* orthorhombic silver mercury indium sulfide AgHg2InS4(110) surface in Pmn21: an ML model of the study of adsorption in HSE06+D4 (starting from r2SCAN+rVV10's structures) adsorption energy of C by HSE06+D4 4.80 eV
* monoclinic Br1 H2 Nd1 O2(001) surface in P21/m: an ML model of the study of adsorption in HSE06 (starting from r2SCAN+rVV10's structures) adsorption energy of H by HSE06 1.72 eV
* rhombohedral Ta-Cr-Ni compound Ta2CrNi9(0001) surface in R-3m: ML-RPBE adsorption energy of N by RPBE -0.38 eV
* monoclinic Ga2 Ge6 Hf3 Mg4 Mo6(001) surface in C2/m: ML-RPBE adsorption energy of C by RPBE 2.77 eV
* orthorhombic nickel platinum silicide Ni3Pt2Si2(112) surface in Ibam: ML-RPBE adsorption energy of C by RPBE 2.47 eV
* hexagonal B1 N1 Sc1(0001) surface in P63/mmc: ML-BEEF-vdW, on RPBE's structures adsorption energy of CO by BEEF-vdW -2.13 eV
* hexagonal yttrium copper germanide Y2CuGe3(20-21) surface in P6/mmm: ML-RPBE adsorption energy of S by RPBE -1.81 eV
* cubic nickel cobalt holmium sulfide NiCoHo4S8(310) surface in F-43m: ML-RPBE adsorption energy of C by RPBE 3.76 eV
* hexagonal lithium niobium boride LiNb2B6(21-30) surface in P6/mmm: an ML model of the study of adsorption in HSE06+D4 (starting from r2SCAN's structures) adsorption energy of H by HSE06+D4 -1.19 eV
* hexagonal Ti-Al compound Ti3Al(0001) surface in P63/mmc: an ML model of the study of adsorption in HSE06+D4 (starting from r2SCAN's structures) adsorption energy of H by HSE06+D4 -1.53 eV
* tetragonal Cu4 Fe3 Ni1 Pd12 Si12(001) surface in P4/mmm: ML-RPBE adsorption energy of H by RPBE 0.00 eV
* tetragonal vanadium nickel boride V3Ni2B4(113) surface in P4mm: an ML model of the study of adsorption in HSE06 (starting from r2SCAN's structures) adsorption energy of H by HSE06 -0.99 eV
* Li5Ni7 in C2/m, (20-1) surface: ML-r²SCAN adsorption energy of C by r2SCAN 1.57 eV
* tetragonal copper mercury cobalt sulfide Cu2HgCoS4(001) surface in I-42m: ML-RPBE adsorption energy of CO by RPBE -0.34 eV
* SrLaInO4 in Pca21, (100) surface: an ML model of the study of adsorption in HSE06 (starting from r2SCAN's structures) adsorption energy of F by HSE06 0.52 eV
* tetragonal Ti-V-Ni compound Ti2V2Ni(110) surface in I4/mmm: ML-RPBE adsorption energy of N by RPBE -2.75 eV